# Learned estimates of DFT results for known or invented materials

## rhombohedral BiAlO3(11-20)/monoclinic Ni3Sn4(100) junction
ML-r2SCAN+rVV10 results
remark: this method failed a lab check
work of separation: 1.8 J/m²

## BaTlF5 (#57)
ML-r2SCAN+rVV10 results
energy of formation: -3.0 eV/atom

## Rh3InTe5 (#10), (111) surface
ML-r2SCAN meta-GGA results
work function: 4.7 eV

## CrSrO4 (#14)
ML-r2SCAN+U results
remark: without LO-TO splitting
top optical phonon: 973 cm-1